Surrogate-model predictions

| formula | theory | remark | interfacial work of separation [J m-2] |
|---|---|---|---|
| BaAg₂(011) [Imma] deposited on LiPd(0001) [P6̄m2] | estimated r2SCAN+rVV10 | - | 1.97 |
| VNi₃(112) [I4/mmm] deposited on BaMg₂Sb₂(0001) [P3̄m1] | estimated r2SCAN+rVV10 | this method failed a lab check: work of separation | 2.04 |
| Ni(001) on YTaO₄(010) | estimated r2SCAN+rVV10 | this method failed a lab check: a work of adhesion's change between two substrates | 1.14 |
| Ce(111) on rock salt-type TaN(001) | estimated r2SCAN+rVV10 | this method has passed no lab check, and failed one on pairs that react | 2.66 |
| RbCl(100) [Fm3̄m] deposited on ZnF₂(110) [P4₂/mnm] | estimated r2SCAN+rVV10 | - | 0.39 |
| AlAs(100) [F4̄3m] deposited on Ba₂NF(101̄4) [R3̄m] | estimated r2SCAN+rVV10 | - | 1.72 |
| Cu(111) [Fm3̄m] deposited on ZnTe(111)A [F4̄3m] | estimated r2SCAN+rVV10 | this method failed a lab check: work of separation | 1.14 |
| Ti₈C₅(011̄5) [R3̄m] deposited on TiAl₃(101) [I4/mmm] | estimated r2SCAN+rVV10 | - | 3.61 |
| Ag₂SiO₃(001) [P2₁2₁2₁] deposited on Ca₃AsN(100) [Pnma] | estimated r2SCAN+rVV10 | - | 3.01 |
| RuSb₂(110) [Pnnm] deposited on AlGaAs₂(100) [P4̄m2] [zincblende (110)] | estimated r2SCAN+rVV10 | - | 0.86 |
| P2/c GdTaO4(001) on Fdd2 Ag2O3(010) | estimated r2SCAN+rVV10 | - | 1.69 |
| HfB₂(101̄1) [P6/mmm] deposited on MoSe₂(0001) [P6₃/mmc] | estimated r2SCAN+rVV10 | this method failed a lab check: work of separation | 0.79 |
| GaP(110) [F4̄3m] deposited on KPrO₂(101̄4) [R3̄m] | estimated r2SCAN+rVV10 | - | 0.58 |
| Cu(100) [Fm3̄m] deposited on CdZnTe₂(001) [P4̄m2] [zincblende (100)] | estimated r2SCAN+rVV10 | this method failed a lab check: work of separation | 1.19 |
| Pt₂Si(112) [I4/mmm] deposited on TlInS₂(0001) [P6₃/mmc] | estimated r2SCAN+rVV10 | this method failed a lab check: work of separation | 0.77 |
| Pd₂B(110) [Pnnm] deposited on PbTiO₃(100) [P4mm] | estimated r2SCAN+rVV10 | this method failed a lab check: work of separation | 1.19 |
| Ccce AuSn4(001) on P63/mmc Be(0001) | estimated r2SCAN+rVV10 | - | 1.33 |
| NiGe(101) [Pnma] deposited on Ir₂Si(010) [Pnma] | estimated r2SCAN+rVV10 | - | 3.61 |
| V₂GaC(0001) [P6₃/mmc] deposited on WSi₂(110) [I4/mmm] | estimated r2SCAN+rVV10 | - | 5.23 |
| Cr(110) on TiC(110) (rock salt structure) | estimated r2SCAN+rVV10 | this method has passed no lab check, and failed one on pairs that react | 4.75 |
| CoGe₂(111) [Cmce] deposited on Ag(110) [Fm3̄m] | estimated r2SCAN+rVV10 | - | 1.75 |
| LaGa₂(0001) [P6/mmm] deposited on W(111) [Pm3̄n] | estimated r2SCAN+rVV10 | - | 4.71 |
| W(110) [Im3̄m] deposited on AlInN₂(110) [Pmc2₁] [wurtzite (10-10)] | estimated r2SCAN+rVV10 | this method failed a lab check: work of separation | 2.7 |
| ZrO₂(100) [P4₂/nmc] deposited on Ca₂Ta₂O₇(110) [Fd3̄m] | estimated r2SCAN+rVV10 | - | 1.74 |